This document contains no calculations or measurements, only machine-learned estimates of what each named method would give. Some random noise has been added.

The short answer is that the estimated r2SCAN+rVV10 relaxed work of separation (impurity left on the energetically preferred surface) for Ni(111) in contact with β-gallia-type Al2O3(100) across an interface containing Cl at an areal density of 10.2 nm^-2 (remark: this method failed a lab check: a work of adhesion's change between two substrates) is 0.5 J m-2.
The estimated DFT-r2SCAN number for the relaxed work of separation (cost per unit area of detaching the film, with the impurity on the more favourable face) of the interface between Rh(111) and baddeleyite-type ZrO2(-111) containing Al at 8.3 atoms per nm² (remark: not checked against measurements) is 1.38 J m-2.
Evaluating the relaxed work of separation (impurity left on the energetically preferred surface) for Co(0001)/ZrSiO4(100) with B at 6.3 atoms per nm² between film and substrate (remark: not checked against measurements) with estimated DFT-r2SCAN gives about 1.0 J m-2.
The work of separation (relaxed, with the impurity staying on whichever surface gives the lower energy) for a layer of Zn(0001) on a substrate of LaScO3(100) with B at an areal density of 4.4 nm^-2 sandwiched between them (remark: this method failed a lab check: a work of adhesion's change between two substrates), according to estimated r2SCAN+rVV10, is 1.3 J m-2.
Entry for the interface between TiN(001) and ε-TaN-type TaN(10-11) containing an amount of C equivalent to 0.17 ML (remark: not checked against measurements): estimated DFT-r2SCAN relaxed separation energy per unit area = about 1.7 J m-2.
